ML-DFT (r2SCAN) predicts that the Hf-Mn compound HfMn<sub>2</sub> (space group Fd-3m) has a bulk modulus of 87 GPa.

ML-DFT (PBEsol) gives the thallium titanium nitride TlTi<sub>6</sub>N<sub>4</sub> (space group Cmcm) a bulk modulus of 205 GPa.